Machine-learned estimates follow: all values approximate what the named method would give, and none is a calculation or measurement. Some random noise has been added.

With exchange and correlation described by estimated r2SCAN meta-GGA, the interfacial work of separation for the Pd (001)/HfO2 (210) (polar orthorhombic hafnia type) junction incorporating a sheet density of 1.3e15 sulfur atoms per cm² (remark: not checked against measurements) is 0.4 J m-2.
For an interface holding aluminum at an areal density of 4.4 nm^-2 between TiAl (101) and olivine-structured BeAl2O4 (101) (remark: this method failed a lab check: a work of adhesion's change between two substrates), estimated r2SCAN+rVV10 gives the relaxed film-substrate work of separation as about 1.7 J m-2.
The estimated r2SCAN+rVV10 work of separation for the Au (111)-on-MoN-terminated δ-MoN-structured MoN (11-20) interface carrying 1.2e15 chlorine atoms per square centimetre (remark: this method has passed no lab check, and failed one on pairs that react) is 1.17 J m-2.
The short answer is that the estimated r2SCAN+rVV10 film-substrate work of separation (including relaxation, with the impurity remaining on the surface where it is more stable) for a layer of Rh (111) on a substrate of monazite-structured LaPO4 (010) with 9.3e14 boron atoms per square centimetre sandwiched between them (remark: this method failed a lab check: a work of adhesion's change between two substrates) is 0.90 J m-2.
System: the interface between Fe (110) and rock salt-structured TiN (001) containing nitrogen at a dose of 1.1e15 cm^-2 (remark: not checked against measurements); functional: estimated r2SCAN meta-GGA; work of separation (relaxed separated slabs minus the joined interface, per unit area, with the impurity on its preferred side): about 1.12 J m-2.
